formula	symmetry	functional	intraband plasma frequency [eV]
SrTc2AgPd3W2Au	P-4m2	ML-r²SCAN	3.8
ZrAg<sub>2</sub>Mg<sub>2</sub>	#141	ML-r²SCAN	4.1